Estimates for ideal, clean interfaces

## I4/mcm Ni2B(211) on top of R-3m RbErO2(10-14)
surrogate r2SCAN+rVV10 results
remark: this method failed a lab check: work of separation
work of separation: 1.35 J/m²